compound; symmetry; system; functional; remark; result
SrCa2Ir2; I4/mmm, no. 139; -; ML-HSE; -; estimated band gap 0.0 eV
Fr2HgPo2; C2/m, no. 12; -; ML-r2SCAN+rVV10; -; mean lattice thermal conductivity with one isotope of each element at 300 K by the Boltzmann equation in r2SCAN 0.4 W/(m K)
diplatinum silicide (100) contact to cubic lead titanate (100), fit 2; -; -; ML-r2SCAN+rVV10 with HSE06 band edges; this method failed a lab check; electron barrier 0.7 eV
Pt3Sn (111) coating on calcium fluoride (110); -; -; ML-r2SCAN+rVV10 with HSE06 band edges; -; electron barrier 4.9 eV
CaScIrO6; P2/m, no. 10; -; ML-r²SCAN; -; estimated band gap 0.0 eV
In0.3125Al0.6875P/Al0.6875Ga0.3125As0.375P0.625 on GaAs(001); -; -; ML-HSE06+SOC; this method failed a lab check; hole barrier from the first layer into the second -0.2 eV
amorphous silicon aluminum lanthanum oxide (Al/(Si+Al+La) = 0.33, La/(Si+Al+La) = 0.23); -; -; ML-r2SCAN+rVV10; a learned potential made the glass; formation energy -3.3 eV/atom
ZnGa3ON3; P1, no. 1; interstitial hydrogen atom (H_i); ML-r2SCAN with HSE06 band edges; further charges may be stable; transition level above valence band (+1/0) 2.6 eV
ScRh3 (111) contact to titanium dioxide (100) [P42/mnm]; -; -; ML-r2SCAN+rVV10 with HSE06 band edges; this method failed a lab check; electron barrier 0.5 eV
Hf3AlC; Fm-3m, no. 225; (1 1 0) face; ML-r²SCAN; -; surface energy 2.2 J/m2
largely disordered nitrogen/alumina interface, with 2 interfacial O atoms per nm²; -; -; ML-r²SCAN; a learned potential made the glass; unrelaxed work of separation 2.5 J/m²
a-Hf–Sn–Te–Se (35 at.% Hf, 6 at.% Sn, 13 at.% Te and 46 at.% Se); -; -; ML-r2SCAN+rVV10; a learned potential made the glass; Young's modulus 49 GPa